Rough figures, taken from calculations and perturbed at random

## rhombohedral LaAlO3, N occupying one O site paired with a vacant Al site at nearest-neighbour distance
approximate HSE06 results
remark: N_O–v_Al(+5) may not be converged; the host may rearrange around N_O–v_Al(+4)
+5/+4 thermodynamic level (from VBM): 0.19 eV

## hexagonal BN, V_B defect next to substitutional Si on the B site
approximate HSE06 results
remark: Si_B–v_B(+1) has rearranged away from the named sites
+1/0 thermodynamic level (from VBM): 1.72 eV

## α-quartz GeO2 (P3121), Hf on the Ge sublattice directly beside Hf substituting for Ge
approximate HSE06 results
energy of the +1/0 transition above the valence band top: 1 eV

## wurtzite AlN, Zr_Al substitutional defect directly beside C on the N sublattice
approximate HSE06 results
0/-1 level, VBM-referenced: 5.27 eV

## baddeleyite (ZrO2), Hf_Zr substitution paired with an oxygen interstitial
approximate HSE06 results
0/-2 charge-state transition energy above the VBM: 2.75 eV

## Hf0.5Zr0.5O2 in hafnia's polar orthorhombic form, with Hf and Zr in alternate (001) planes, Ga_Hf substitution
approximate HSE06 results
remark: some electrons of Ga_Hf(-3) may be the host's own; the host may rearrange around Ga_Hf(-3)
transition level above valence band (-1/-3): 5.6 eV

## cubic GaAs, Si on Ga's site next to Te on As's site
approximate HSE06 results
transition level above valence band (+2/0): 0.72 eV

## monoclinic HfO2 (P21/c), N on O's site next to a vacancy of O
approximate HSE06 results
remark: N_O–v_O(+6) may not be converged; the host may rearrange around N_O–v_O(+5)
+6/+5 level relative to the VBM: 0.91 eV